Ru2VGa (space group P4/mmm) by ML-r2SCAN → F_vib(600 K) -125 meV/atom
PbPr2Se4 (space group P4/mnc) by ML-r2SCAN+rVV10 → F_vib(600 K) -225 meV/atom